Estimates from a network trained on simulations for known or invented materials (not simulated directly).

With ML-DFT (r2SCAN), we obtain for monoclinic titanium pyrophosphate (space group C2/c, no. 15) a bulk modulus of 101 GPa.

With an ML model of the study of adsorption in HSE06+D4 (starting from r2SCAN's structures), we obtain for the (111) face of tetragonal K$_{2}$CuF$_{5}$ (space group P4/mmm, no. 123) an adsorption energy of CO by HSE06+D4 of -0.4 eV.

With ML-r2SCAN+rVV10 with HSE06 band edges, we obtain for a film of Pt(111) on Ta$_{3}$N$_{5}$(110) an electron barrier of 0.9 eV.

With ML-r2SCAN+rVV10, we obtain for orthorhombic CsRb$_{2}$CaH$_{5}$ (space group Immm, no. 71) a formation energy of -0.4 eV per atom.

Calculations on the (11-20) face of hexagonal magnesium sulfide (space group P6$_{3}$mc, no. 186) with ML-DFT (r2SCAN) yield an adsorption energy of CO by r2SCAN of -0.5 eV.

Calculations on AlGaAs$_{2}$(110) contacted by Ti$_{5}$Ge$_{3}$ with ML-DFT (r2SCAN) yield an interface energy of 0.7 J/m².

Calculations on melt-quenched amorphous GaSbTeSe (atomic ratio Ga:Sb:Te:Se = 17:34:38:11) with an ML model of a learned potential yield a density of 5.6 g/cm³.

Calculations on Mn7Cd7B6S12 (space group P3m1) with ML-DFT (r2SCAN) yield a formation energy of -0.7 eV per atom.

With ML-DFT (r2SCAN), we obtain for melt-quenched amorphous Si–Al–Ca–O–N (19 at.% Si, 15.5 at.% Al, 4.3 at.% Ca, 52.7 at.% O and 8.6 at.% N) (remark: a learned potential made the glass) a static dielectric constant of 7.1.

Calculations on a neutral O vacancy in Cd2Fe3CrO8 (space group R-3m) (O-rich) with ML-r2SCAN+U yield a formation energy of 4.2 eV.

Calculations on tetragonal KTl(HF$_{2}$)$_{2}$ (space group I422, no. 97) with ML-DFT (r2SCAN) yield a formation energy of -2.1 eV per atom.

Calculations on Ca7Si(BO3)6 (space group R-3) (at 300 K) with ML-DFT (r2SCAN) yield an isotopically pure lattice thermal conductivity of 2.0 W/(m K).

With ML-r2SCAN+rVV10, we obtain for a neutral Se vacancy in monoclinic SrY$_{2}$Se$_{4}$ (space group C2/m, no. 12) (in the selenium-rich limit) a formation energy of 4.7 eV.

Calculations on Cr(110) on LiGaO2(100) (β-NaFeO2 structure) with ML-r2SCAN+rVV10 with HSE06 band edges yield an electron barrier of 1.1 eV.

Calculations on CaZnSeS (space group R3m) with ML-DFT (r2SCAN) yield a shear modulus of 14 GPa.

With ML-HSE06 + SOC, we obtain for Ga$_{0.75}$In$_{0.25}$As/AlAs, pseudomorphic on In$_{0.375}$Al$_{0.625}$As(001) (remark: this method failed a lab check) a hole barrier from the first layer into the second of 0.5 eV.

Calculations on orthorhombic BaCaHgTe$_{3}$ (space group Cmcm, no. 63) with ML-r2SCAN and r2SCAN+rVV10 yield an electronic permittivity of 7.5.

With ML-DFT (r2SCAN), we obtain for Ag2BeIn2S5 (space group I-42d) an electronic permittivity by r2SCAN of 6.3.

With ML-r2SCAN+rVV10 with HSE06 band edges, we obtain for hexagonal VB$_{2}$(10-12)/rhombohedral Ga$_{2}$O$_{3}$(10-11) (remark: this method failed a lab check) an electron barrier of 0.6 eV.

Calculations on Cr on Bi's site in BiI3 (space group R-3) with ML-r2SCAN+rVV10 with HSE06 band edges (remark: further charges may be stable) yield a transition level above valence band (0/-1) of 1.9 eV.

With ML-DFT (r2SCAN), we obtain for the (01-11) surface of Ni5Ge (space group P-3m1) a work function of 4.7 eV.

With ML-DFT (r2SCAN), we obtain for trigonal La$_{14}$Au$_{3}$Pt$_{6}$ (space group P3m1, no. 156) a plasma frequency of 1.7 eV.

Calculations on monoclinic CaGeO$_{2}$ (space group P2$_{1}$/c, no. 14) with ML-hybrid DFT (HSE06) yield an estimated band gap of 3.1 eV.

With ML-DFT (r2SCAN), we obtain for tetragonal Pd$_{5}$Ag$_{2}$Sb (space group I4/mmm, no. 139) a plasma frequency of 4.3 eV.

Calculations on tetragonal EuNi$_{5}$B$_{2}$ (space group P4/mmm, no. 123) with ML-DFT (r2SCAN) yield a shear modulus of 75 GPa.

With ML-DFT (r2SCAN), we obtain for trigonal Sr$_{3}$ZrGa$_{2}$SiO$_{10}$ (space group P321, no. 150) (remark: without LO-TO splitting) a highest zone-center phonon of 951 cm⁻¹.

With ML-r2SCAN with HSE06's shift, we obtain for melt-quenched amorphous Al–Si–Sr–O–N (27.6 at.% Al, 9 at.% Si, 8.6 at.% Sr, 28.5 at.% O and 26.3 at.% N) (remark: a learned potential made the glass; this method failed a lab check) an estimated Tauc gap of 4.3 eV.

Calculations on amorphous S61Si34Ta5 oxide with ML-r2SCAN+rVV10 (remark: a learned potential made the glass) yield a density of 2.9 g/cm³.

Calculations on amorphous SiO$_{2}$/HfO$_{2}$ with a mixed-oxide dipole layer (75% Cs, 25% Ag) with ML-DFT (r2SCAN) (remark: a learned potential made the glass; this method failed a lab check; the HfO2 is largely crystalline) yield a threshold shift of -2.02 V.

Calculations on rhombohedral Ni$_{3}$C(01-12) with an orthorhombic Ni$_{3}$B(010) overlayer with ML-r2SCAN+rVV10 (remark: this method failed a lab check) yield a work of separation of 4.9 J/m².

With ML-hybrid DFT (HSE06), we obtain for orthorhombic RaHo$_{2}$ZnO$_{5}$ (space group Pnma, no. 62) an electronic permittivity of 4.0.

Calculations on tetragonal GaZrNbO$_{6}$ (space group P4$_{2}$nm, no. 102) with ML-DFT (r2SCAN) yield an electron effective mass of 1.5 electron masses.